Estimates from a network trained on simulations for real and hypothetical materials (not simulated directly).

rhombohedral Zn3UO6 in R-3 / ML-HSE06 (remark: without LO-TO splitting) / top zone-centre optical mode 767 cm⁻¹
monoclinic Cu2HgHfSe3S in Cm / ML-r²SCAN (remark: without LO-TO splitting) / top zone-centre optical mode 340 cm⁻¹